| formula | symmetry | case | functional | remark | result |
|---|---|---|---|---|---|
| BaSnO3(100) covered by Ag2SiO3(001), lattice match 2 | - | - | ML-r²SCAN+rVV10 with HSE06 band edges | - | valence band offset Ev(Ag2SiO3) − Ev(BaSnO3) 0.98 eV |
| TiTa2Si2 | P4/mbm | Ti and Ta on each other's sites, charge: 0 | ML-DFT-r2SCAN | - | swap energy ΔE_swap for two nearby atoms 0.29 eV |
| ZrPt3 on AlN(0001) | - | - | ML-r²SCAN with HSE06 band edges | this method failed a lab check | barrier height ΦBn 3.12 eV |
| Ge(110) with a Pd2B overlayer | - | - | ML-r²SCAN with HSE06 band edges | this method failed a lab check | barrier height ΦBn 0.58 eV |
| W(110) bonded to TaSi2(0001) | - | - | ML-r²SCAN+rVV10 | this method failed a lab check | ideal work of separation 5.44 J/m² |
| V2C(110) on top of GaAs(110) | - | - | ML-r²SCAN+rVV10 | this method failed a lab check | ideal work of separation 3.37 J/m² |
| Co4 Hf1 Zn8 | I4/mmm | - | ML-DFT-r2SCAN | - | plasma energy 3.91 eV |
| O5 Si2 Zn1 | C2 | - | ML-DFT-r2SCAN | - | electron band mass 0.52 m0 |